Estimates from a network trained on simulations for known or invented materials (not simulated directly).

Calculations on the crystalline V/amorphous HfSiO4 interface with ML-r2SCAN (remark: a learned potential made the glass) yield a work per unit area to separate the interface without relaxation of 2.82 J m⁻².
Calculations on largely disordered Rh3Y on amorphous ZrO2 with ML-r2SCAN (remark: a learned potential made the glass) yield a work per unit area to separate the interface without relaxation of 3.74 J m⁻².
Calculations on the SrCr/amorphous Al2O3 interface, with 4.5 interfacial O atoms per nm² with ML-r2SCAN (remark: a learned potential made the glass) yield a work per unit area to separate the interface without relaxation of 2.34 J m⁻².
Calculations on crystalline CrNb on amorphous Al2O3 with 4.5 O/nm² between them with ML-r2SCAN (remark: a learned potential made the glass) yield a work per unit area to separate the interface without relaxation of 2.27 J m⁻².
Calculations on the crystalline Os3Pd/amorphous ZrO2 interface, with 4.5 interfacial O atoms per nm² with ML-r2SCAN (remark: a learned potential made the glass) yield a work per unit area to separate the interface without relaxation of 1.94 J m⁻².
Calculations on LuTa on amorphous ZrO2 with ML-r2SCAN (remark: a learned potential made the glass) yield a work per unit area to separate the interface without relaxation of 4.28 J m⁻².
With ML-r2SCAN, we obtain for the largely disordered RhZr/amorphous Al2O3 interface, with 2 interfacial O atoms per nm² (remark: a learned potential made the glass) a work per unit area to separate the interface without relaxation of 3.56 J m⁻².
Calculations on the crystalline NbTaN2/amorphous ZrO2 interface, with 2 interfacial O atoms per nm² with ML-r2SCAN (remark: a learned potential made the glass) yield a work per unit area to separate the interface without relaxation of 4.08 J m⁻².
With ML-r2SCAN, we obtain for the Ni3Os/amorphous Al2O3 interface (remark: a learned potential made the glass) a work per unit area to separate the interface without relaxation of 1.55 J m⁻².
Calculations on the crystalline W3PtN4/amorphous ZrO2 interface with ML-r2SCAN (remark: a learned potential made the glass) yield a work per unit area to separate the interface without relaxation of 1.98 J m⁻².
Calculations on the MnAl/amorphous ZrO2 interface with ML-r2SCAN (remark: a learned potential made the glass) yield a work per unit area to separate the interface without relaxation of 2.02 J m⁻².
Calculations on the Sr3Al/amorphous ZrO2 interface with ML-r2SCAN (remark: a learned potential made the glass) yield a work per unit area to separate the interface without relaxation of 3.03 J m⁻².
Calculations on crystalline Zr3W on amorphous HfO2 with 7 O/nm² between them with ML-r2SCAN (remark: a learned potential made the glass) yield a work per unit area to separate the interface without relaxation of 3.08 J m⁻².
Calculations on Ta3Ir on amorphous ZrO2 with ML-r2SCAN (remark: a learned potential made the glass) yield a work per unit area to separate the interface without relaxation of 3.69 J m⁻².
Calculations on the CoRu/amorphous HfO2 interface, with 4.5 interfacial O atoms per nm² with ML-r2SCAN (remark: a learned potential made the glass) yield a work per unit area to separate the interface without relaxation of 2.27 J m⁻².
Calculations on crystalline PtW on amorphous Al2O3 with ML-r2SCAN (remark: a learned potential made the glass) yield a work per unit area to separate the interface without relaxation of 2.37 J m⁻².
With ML-r2SCAN, we obtain for the crystalline Pd3Ir/amorphous Al2O3 interface (remark: a learned potential made the glass) a work per unit area to separate the interface without relaxation of 1.11 J m⁻².
With ML-r2SCAN, we obtain for the largely disordered CuOs/amorphous HfO2 interface, with 7 interfacial O atoms per nm² (remark: a learned potential made the glass) a work per unit area to separate the interface without relaxation of 2.35 J m⁻².
With ML-r2SCAN, we obtain for the crystalline Ta3Zr/amorphous HfO2 interface (remark: a learned potential made the glass) a work per unit area to separate the interface without relaxation of 3.39 J m⁻².
Calculations on the crystalline Al3Hf/amorphous ZrO2 interface with ML-r2SCAN (remark: a learned potential made the glass) yield a work per unit area to separate the interface without relaxation of 2.47 J m⁻².
With ML-r2SCAN, we obtain for the crystalline MoZrC2/amorphous Al2O3 interface (remark: a learned potential made the glass) a work per unit area to separate the interface without relaxation of 1.31 J m⁻².
With ML-r2SCAN, we obtain for the crystalline HfTi/amorphous ZrO2 interface, with 4.5 interfacial O atoms per nm² (remark: a learned potential made the glass) a work per unit area to separate the interface without relaxation of 4.12 J m⁻².
With ML-r2SCAN, we obtain for the AlAg/amorphous HfO2 interface (remark: a learned potential made the glass) a work per unit area to separate the interface without relaxation of 1.68 J m⁻².
With ML-r2SCAN, we obtain for the Bi3Pb/amorphous HfO2 interface (remark: a learned potential made the glass) a work per unit area to separate the interface without relaxation of 0.25 J m⁻².